Machine-learned estimates follow: all values approximate what the named method would give, and none is a calculation or measurement. Some random noise has been added.

Density functional theory with ML-r2SCAN puts the best-site segregation energy for a single B interstitial at the junction of SrGe and Si(110) (remark: an idealized interface) at about -3.01 eV.
Q: What is the ML-r2SCAN interface segregation energy (lowest-energy interface site minus semiconductor bulk site) for an extra Co atom between lattice sites placed at the HfSn (relaxed from COD 2310242)-on-SiGe(110) interface (remark: an idealized interface)? A: about -2.6 eV.
Next is Nb(110) deposited over H at a dose of 8.0e14 cm^-2 on ilmenite-type MgTiO3(10-14) (remark: not checked against measurements), where ML-r2SCAN puts the work of separation (relaxed separated slabs minus the joined interface, per unit area, with the impurity on its preferred side) at 1.3 J/m2.
For a system consisting of Si containing an extra Li atom between lattice sites attached to a single Sb3V defect (remark: all defects neutral), the ML-HSE06 interstitial trapping energy is 1.13 eV.
For H on the Te sublattice and S substituting for Te on neighbouring sites in zinc-blende ZnTe, the pair binding energy (energy of the isolated neutral defects minus that of the neutral pair) at the ML-HSE06 level of theory is 0.2 eV.
Our ML-HSE06 estimate of the interstitial trapping energy (energy before capture minus energy after, neutral charge states throughout) for a monovacancy with four S substituted in its first shell in silicon after capturing Pd at an interstitial site is 0.8 eV.
Question: For a complex of one Pd atom in place of a host Hf atom and the Ta_i defect at nearest-neighbour separation in polar orthorhombic HfO2, what is the binding energy (separated minus paired, all defects neutral) in ML-HSE06? Answer: about 9.3 eV.
Question: For W2C(111) (ζ-Fe2N structure) covered first with Mg at a dose of 9.2e14 cm^-2 and then with Ag(001) (remark: this method has passed no lab check, and failed one on pairs that react), what is the relaxed work of adhesion in ML-r2SCAN+rVV10? Answer: 2.66 J/m².
ML-r2SCAN+rVV10 puts the work of separation for Co(0001) deposited over Ti at a coverage of 0.57 ML on Sr-ended SrHfO3(101) (orthorhombic perovskite structure) (remark: this method failed a lab check: a work of adhesion's change between two substrates) at about 1.6 J/m².
The entry for a complex of interstitial Li and H on the O sublattice at nearest-neighbour separation in LaAlO3 (R-3c) records the ML-HSE06 binding energy (neutral pair relative to its separate neutral parts, positive if bound) as 2.5 eV.
